A fitted model's guesses for possibly hypothetical materials (not calculations):

Within ML-r2SCAN meta-GGA, CsH₂S₃ (No. 1) (temperature: 300) is found to have an isotopically pure average lattice thermal conductivity at 300 K (r2SCAN, BTE) of 0.49 W/m·K. Within ML-r²SCAN+U, Ra₃YFe₄O₁₂ (No. 8) is found to have a bulk elastic modulus of 131 GPa. Within ML-RPBE, a (130) slab of CaLuCuS₃ (No. 63) is found to have a RPBE E_ad(CO) of -0.50 eV. Within ML-r2SCAN meta-GGA, a (010) slab of Na₅ClO₆ (No. 12) is found to have a valence band maximum below the vacuum level of 3.71 eV. Within ML-r2SCAN meta-GGA, a (100) slab of aluminum nitride (AlN) (No. 225) is found to have a valence band maximum below the vacuum level of 4.80 eV. Within ML-r2SCAN meta-GGA, a (0001) slab of PdZr₅Mo₁₂O₄₈ (No. 147) is found to have a specific surface energy of 0.24 J/m². Within ML-r²SCAN and PBEsol+U, NF₄MnAs₃Ge₆ (No. 146) is found to have an ε_∞ of 8.4. amorphous La57Hf37Pb6 oxide was studied in ML-r²SCAN with HSE06's shift (remark: a learned potential made the glass; this method failed a lab check), where its predicted Tauc gap energy E_T equals 4.39 eV. amorphous As₀.₁₁Sb₀.₀₇Te₀.₁₂Se₀.₇ was studied in ML-r²SCAN+D3 (remark: a learned potential made the glass), where its predicted electronic gap not counting tail states equals 1.26 eV. Within ML-r2SCAN meta-GGA, AgBIr3Pt2 (P1) is found to have a formation energy of -0.01 eV atom⁻¹. Within ML-r²SCAN+U, MnPbO₃ (No. 148) is found to have a CBM effective mass of 0.61 m0. The (212) surface of Cu2HgTl (P4/mmm) was studied in ML-r²SCAN+rVV10, where its specific surface energy equals 0.69 J/m². A (001) slab of Cr₂VBO₆ (No. 62) was studied in ML-r2SCAN meta-GGA, where its specific surface energy equals 1.68 J/m². Within ML-HSE06 with spin–orbit coupling, the In₀.₃₁₂₅Al₀.₃₁₂₅Ga₀.₃₇₅As₀.₃₁₂₅P₀.₆₈₇₅/SiGe (Ge content 21.875%) interface on GaAs(110) (remark: this method failed a lab check) is found to have a valence band offset ΔE_v (positive if lower in the second layer) of -0.47 eV. Within ML-r2SCAN meta-GGA, CuMg₃Cr₈Se₁₆ (No. 115) is found to have a formation energy of -0.93 eV atom⁻¹. PtSnS4 (C2/m) was studied in ML-r²SCAN and r²SCAN+rVV10, where its static dielectric constant ε_0 equals 13.0.